Machine-learning estimates, not calculations

ML-estimated r²SCAN+rVV10 gives the RuAl(110) (Pm-3m)/ZrSi(010) (Cmcm) interface an interface separation energy of 3.85 J/m².
ML-estimated r²SCAN+rVV10 predicts that the Cu(110) (Fm-3m)/FeSe2(010) (Pnnm) interface (remark: this method failed a lab check: work of separation) has an interface separation energy of 1.72 J/m².
ML-estimated r²SCAN+rVV10 predicts that the Rb2Se3(010) (Cmc2_1)/SrSnO3(010) (Pnma) interface has an interface separation energy of 0.88 J/m².
ML-estimated r²SCAN+rVV10 gives the PdSi(011) (Pnma)/TaNi2(112) (I4/mmm) interface an interface separation energy of 4.05 J/m².
ML-estimated r²SCAN+rVV10 gives I4/mmm TiH2(101) on Im-3m Ta(110) an interface separation energy of 3.92 J/m².
ML-estimated r²SCAN+rVV10 gives the PdAs2(110) (Pa-3)/Ti3AlN(100) (Pm-3m) interface an interface separation energy of 2.5 J/m².
ML-estimated r²SCAN+rVV10 predicts that the Mo3Si(100) (Pm-3n)/Hf(10-11) (P6_3/mmc) interface has an interface separation energy of 4.38 J/m².
ML-estimated r²SCAN+rVV10 predicts that the ScPtSb(110) (F-43m)/Cu3NbS4(110) (P-43m) interface has an interface separation energy of 1.19 J/m².
ML-estimated r²SCAN+rVV10 predicts that the Ni(111)/TiSi2(111) (C49 type) interface (remark: this method has passed no lab check, and failed one on pairs that react) has a work of interfacial separation per unit area of 4.05 J/m².
ML-estimated r²SCAN+rVV10 predicts that the LiPd(10-11) (P-6m2)/GaAs(110) (F-43m) interface (remark: this method failed a lab check: work of separation) has an interface separation energy of 1.6 J/m².
ML-estimated r²SCAN+rVV10 gives the Pt(001)/Ru-ended caesium chloride-type RuSi(111) interface (remark: this method has passed no lab check, and failed one on pairs that react) a work of interfacial separation per unit area of 4 J/m².
ML-estimated r²SCAN+rVV10 predicts that the CaZn2P2(10-11) (P-3m1)/BiOBr(001) (P4/nmm) interface has an interface separation energy of 0.39 J/m².